# Surrogate-model predictions

| Compound | Theory | Remark | p-SBH [eV] |
|---|---|---|---|
| β-Co(110) deposited on orthorhombic AlInN₂(010) [wurtzite (10-10)] | ML-r²SCAN+rVV10 with HSE06 band edges | this method failed a lab check | 1.83 |
| hexagonal Zr₅Si₃(101̄0) deposited on tetragonal HgI₂(001) | ML-r²SCAN+rVV10 with HSE06 band edges | this method failed a lab check | 1.38 |